| Crystal | Symmetry | System | Method | Remark | Result |
|---|---|---|---|---|---|
| film of cubic PtAs₂(100) on tetragonal BiOF(001) | - | - | ML-r²SCAN+rVV10 | this method failed a lab check | work of separation W_sep 0.42 J m⁻² |
| a-Sr₄₄Mg₂₈B₈H₂₀ (density 2.419 g/cm³) | - | - | ML-r²SCAN+rVV10 | a learned potential made the glass | formation energy -0.09 eV atom⁻¹ |
| film of W(110) [Im3̄m] on tetragonal ZrSiO₄(100) | - | - | ML-r²SCAN+rVV10 | this method failed a lab check | work of separation W_sep 1.60 J m⁻² |
| Al₂Mg₃Si₃O₁₂ | Ia3̄d | Na interstitial | an ML model of the study of a defect (r²SCAN, against HSE06's band edges) | further charges may be stable | defect formation energy (DFE) with EF at the center of the band gap, under defect-favoring growth conditions 2.92 eV |
| amorphous Ta80Hf15Nb5 oxide | - | - | ML-r²SCAN+rVV10 | a learned potential made the glass | formation energy -3.11 eV atom⁻¹ |
| La₂Er₃Si₁₀Pt₆Rh₉ | R3m | - | ML-r2SCAN meta-GGA | - | plasma energy 2.99 eV |
| BN | F-43m | Be on B's site | ML-PBE0 | further charges may be stable | (+/0) level relative to the valence band maximum 0.01 eV |
| P63/mmc Ti2AlN(0001) on Pnma YScO3(100) | - | - | ML-r²SCAN+rVV10 with HSE06 band edges | this method failed a lab check | Ec − EF at the interface 1.52 eV |
| Ni₂Co₂FeSc₂C₂Se | Immm | (100)-oriented surface | ML-r2SCAN meta-GGA | - | E_vac − EF 4.14 eV |
| CuAu(101) on Li-ended LiAlO2(101) (γ-LiAlO2 structure) | - | - | ML-r²SCAN+rVV10 with HSE06 band edges | - | Ec − EF at the interface 3.20 eV |
| Tc₂Sn₄O | C2/m | - | ML-r2SCAN meta-GGA | - | formation enthalpy -0.32 eV atom⁻¹ |
| Cr₃RbS₃ | P6₃/m | - | ML-r2SCAN meta-GGA | - | hole mass 9.5 m_e |
| Sn₂Rh₄Ni₂B | I4/mmm | - | ML-r2SCAN meta-GGA | - | predicted band gap Eg 0.00 eV |
| Zr₃I₂Br₄ | P3m1 | - | ML-HSE06+D3 | - | predicted band gap Eg 0.80 eV |
| a-Hf₀.₇La₀.₃O₀.₉₀₆N₀.₆₂₉ | - | - | ML-r²SCAN+rVV10 | a learned potential made the glass | formation energy -2.88 eV atom⁻¹ |
| a-Ge₈Si₃S₈₉ | - | - | ML-HSE06 hybrid DFT | a learned potential made the glass | predicted energy gap excluding band tails 3.27 eV |
| W2Au2N | R-3m | (0001) surface | ML-r2SCAN meta-GGA | - | surface energy per unit area 1.01 J m⁻² |
| film of hexagonal LiPd(101̄1) on cubic TiC(100) | - | - | ML-r²SCAN+rVV10 | this method failed a lab check | work of separation W_sep 2.25 J m⁻² |
| tetragonal Cu₂CdGeSe₄(001) covered by orthorhombic LaYO₃(100) | - | - | ML-r²SCAN+rVV10 with HSE06 band edges | - | valence band offset (LaYO₃ relative to Cu₂CdGeSe₄) -2.17 eV |
| CuAuB | Pmmm | - | ML-r2SCAN meta-GGA | - | predicted band gap Eg 0.00 eV |
| ScRuGeN | P4/nmm | - | ML-r2SCAN meta-GGA | - | shear modulus 63 GPa |
| Tl₆SeBr₄ | P4/mnc | - | ML-r²SCAN+rVV10 | without LO-TO splitting | ω_max(Γ) 137 cm-1 |
| Ca | Fm3̄m | dilute As solute | ML-r2SCAN meta-GGA | - | impurity solution energy relative to its pure element -2.26 eV |
| OsLaGe₃ | I4mm | - | ML-r2SCAN meta-GGA | - | shear modulus 54 GPa |